Output of a DFT surrogate.

When I4/mmm WSi2(001) on Aea2 Si2CN4(100) is calculated with ML-r2SCAN+rVV10 with HSE06 band edges (remark: this method failed a lab check), the n-SBH is 3.0 eV.

We ran ML-r2SCAN+rVV10 on Ga$_{2}$InI$_{3}$ [I4/mmm, tetragonal] and found that its valence-band hole effective mass is 0.23 m_e.

We ran ML-r2SCAN+rVV10 on a (001)-oriented HfAg$_{2}$Se$_{3}$ surface [C2/m, monoclinic] and found that its ionization potential (IP) is 5.3 eV.

When the K$_{0.5}$Ag$_{0.5}$NbO$_{3}$/LaAl$_{0.25}$Y$_{0.75}$O$_{3}$ heterojunction on CaSnO$_{3}$(001) is calculated with an ML model of a dielectric-dependent hybrid + spin-orbit coupling (remark: this method failed a lab check), the CBO (LaAl$_{0.25}$Y$_{0.75}$O$_{3}$ relative to K$_{0.5}$Ag$_{0.5}$NbO$_{3}$) is 3.6 eV.